Estimated by a model fitted to DFT

estimated r2SCAN+rVV10 run on orthorhombic Nb5B6 (010)/cubic AuZn (110) stack finished: ideal work of separation = 3.4 J/m^2